Machine-learning estimates, not calculations

formula; theory; remark; result
P63/mcm Y5Si3(10-10) on Pm-3m TiTc(110); estimated r2SCAN+rVV10; -; interface separation energy 3.62 J/m^2
Fm-3m InTe(110) on Ima2 Sr2In2O5(100); estimated r2SCAN+rVV10; this method failed a lab check: work of separation; interface separation energy 1.88 J/m^2
FeRh(100)/Ti₂O₃(11-20) interface; estimated r2SCAN+rVV10; -; interface separation energy 2.73 J/m^2
Ti(0001)/ZrN(100) interface; estimated r2SCAN+rVV10; -; interface separation energy 3.47 J/m^2
PdGe(111)/ScAlO₃(100) interface; estimated r2SCAN+rVV10; this method failed a lab check: work of separation; interface separation energy 1.03 J/m^2
LaLuO₃(001)/BaZnF₄(010) interface; estimated r2SCAN+rVV10; -; interface separation energy 1.05 J/m^2
P42/nmc Nb4O5(101) on Fm-3m Co2FeAl(111); estimated r2SCAN+rVV10; -; interface separation energy 2.96 J/m^2
Pm-3m RuAl(110) on Fm-3m LaS(100); estimated r2SCAN+rVV10; -; interface separation energy 2.29 J/m^2
NdHg(110)/LiGa(111) interface; estimated r2SCAN+rVV10; -; interface separation energy 1.41 J/m^2
ScAl₃(110)/LiPd(10-10) interface; estimated r2SCAN+rVV10; -; interface separation energy 3.75 J/m^2
P63/mmc Co(0001) on F-43m GaN(111)A; estimated r2SCAN+rVV10; this method failed a lab check: work of separation; interface separation energy 3.83 J/m^2
P63/mmc Ti3AlC2(0001) on Pm-3m ScPd3(110); estimated r2SCAN+rVV10; -; interface separation energy 4.37 J/m^2
Hf(0001) on Co-ended CoSi(111) (FeSi structure); estimated r2SCAN+rVV10; this method has passed no lab check, and failed one on pairs that react; work of interfacial separation per unit area 4.47 J/m^2
IrSi(101)/V(100) interface; estimated r2SCAN+rVV10; -; interface separation energy 4.35 J/m^2
CoAl(110) on Si-ended W5Si3(110) (W5Si3 structure); estimated r2SCAN+rVV10; this method has passed no lab check, and failed one on pairs that react; work of interfacial separation per unit area 3.51 J/m^2
Mg(0001)/ScPt₃(111) interface; estimated r2SCAN+rVV10; -; interface separation energy 2.87 J/m^2
R32 Ni3Se2(01-12) on P4mm BaTiO3(210); estimated r2SCAN+rVV10; this method failed a lab check: work of separation; interface separation energy 0.54 J/m^2
Pd(001)/LiCl(001) interface; estimated r2SCAN+rVV10; this method failed a lab check: a work of adhesion's change between two substrates; work of interfacial separation per unit area 0.61 J/m^2
Ag(001)/Ti₅Si₃(10−10) interface; estimated r2SCAN+rVV10; this method has passed no lab check, and failed one on pairs that react; work of interfacial separation per unit area 2.46 J/m^2
Fd-3m NdMg2(110) on P63/m Nb3Se4(10-10); estimated r2SCAN+rVV10; -; interface separation energy 1.76 J/m^2
Nb₅B₆(010)/Ir(110) interface; estimated r2SCAN+rVV10; -; interface separation energy 5.6 J/m^2
Mo₂C(010)/W₂B(211) interface; estimated r2SCAN+rVV10; -; interface separation energy 5.29 J/m^2
SrTl(110)/TaP(101) interface; estimated r2SCAN+rVV10; -; interface separation energy 1.88 J/m^2
Rb₂O(110)/HgF₂(110) interface; estimated r2SCAN+rVV10; -; interface separation energy 1.94 J/m^2